Calculated results with some random noise added

compound  symmetry  system  theory  remark  pair binding energy (> 0 is attractive) for neutral pair from neutral constituents [eV]
hafnium zirconium oxide HfZrO4  No. 7  F–Si complex (F_O–Si_Hf), an ordered alloy  approximate DFT-HSE06  -  0.8
zinc blende SiGe  No. 216  Sn–Sn complex (Sn_Ge–Sn_Ge), an ordered alloy  approximate DFT-HSE06  Sn_Ge–Sn_Ge(0) can rearrange into a lower defect; Sn_Ge(0) can rearrange into a lower defect  0.39